Estimates, from a fitted model

# ML-estimated microhardness [GPa]; ML-estimated modulus of elasticity [GPa]; ML-estimated thermal conductivity [W/(m K)]
Mo3.3Ir0.7 | 7.1, 320, 18.3
Ho3Fe5O12 | 11.2, 190, 5.4
Zr0.93V0.07N | 22.2, 380, 31.4
TmMn2Te2 | 2.35, 63, 1.89
Tl6Sn3As8S21 | 0.497, 33, 0.72
YbAu4.24Al8Si0.76 | 6.3, 120, 19.1
AlMnCrZnNi | 4.83, 180, 12.5
Co0.36Cu0.64Pt3 | 2.44, 220, 45.0
Zr3Ge2 | 7.7, 200, 14.6
Zr0.53V0.47B2 | 24.3, 542, 69
LiYbDyS3 (Cmcm) | 3.22, 100, 1.61
Cs2Mo3S2O14 | 2.53, 33, 1.45
Cr2CoSi2 (Pbcm) | 11.3, 300, 7.1
MgN2 | 6.1, 110, 13.6
SiAsPd5 (P4/mmm) | 3.75, 150, 22.0
Ag3BiS3 | 1.04, 24, 0.284
Pt0.94Au0.06 | 1.07, 170, 51
In3Na2NdS7 | 2.22, 54, 1.05
MnV4O11 | 6.2, 100, 2.51
Cu3S2 | 1.08, 72, 2.74
ReHfNbTaTiC5 | 25.0, 470, 15.0
HgMn2 | 2.54, 110, 15.5
Cl4PS3 | 0.59, 12, 1.33
Cu2Zn0.35Sn1.65S1.68Se2.32 | 2.36, 58, 1.37